Estimates, from a fitted model

For each compound: ML-estimated transverse sound velocity [km/s]; ML-estimated melting point [K]
Co3I | 1.91, 1300
Hf(SO4)2 | 3.08, 1100
Gd2Ti10FeSe9 | 2.80, 1700
As2RhCu | 2.46, 1100
Hf3GeC2 | 3.28, 2900
Rb2V3Bi2As3O19 | 2.42, 1100
Si0.9Ge0.1C1.017Ga0.015 | 7.2, 2500
YAsPt | 2.29, 1900